The numbers that follow are not calculations or measurements: all are machine-learned estimates of what the specified method would give. Some random noise has been added.

Note that the estimated r2SCAN work of separation after relaxation for CuZn(110) deposited over an amount of F equivalent to 0.70 ML on Ni2Si(210) (Co2Si structure) (remark: not checked against measurements) is 0.57 J/m².
Based on estimated HSE06, the pair stabilization energy (energy saved by combining two neutral defects into a neutral complex) for Se at a site normally held by Te with Y on the Cd sublattice as its nearest neighbour in zinc-blende CdTe is estimated at about 0.6 eV.
At the estimated HSE06 level, the incremental binding energy (separate cluster and interstitial minus the combined complex, all neutral) for one Cu atom in an interstitial position held at a complex of one vacancy and two Te on adjoining lattice sites in germanium is about 2.6 eV.
Question: For a layer of Ga(010) on a substrate of WSi-ended W5Si3-type W5Si3(110) with S at an areal density of 7.0 nm^-2 sandwiched between them (remark: not checked against measurements), what is the interfacial work of separation (both surfaces relaxed, impurity retained by the one that binds it more strongly) in estimated r2SCAN? Answer: 0.6 J/m².
The pair dissociation energy (energy needed to split the neutral pair into isolated neutral defects) that estimated HSE06 assigns to the nearest-neighbour pair of Cr at an interstitial site and the Sr-on-Ga substitution in In0.5Ga0.5As, with In and Ga in alternate (001) planes (the real alloy is mostly random) is 1.54 eV.
Method: estimated HSE06; property: defect-pair binding energy; structure: a pair of adjacent defects in germanium comprising one F atom in an interstitial position and an extra S atom between lattice sites (remark: all defects neutral); value: 1.0 eV.
The table lists the estimated HSE06 defect binding energy (pair and separate parts all uncharged, positive means bound) for a defect pair in tetragonal SrTiO3 with one Sb atom in place of a host O atom next to an extra Cr atom between lattice sites as 3.05 eV.
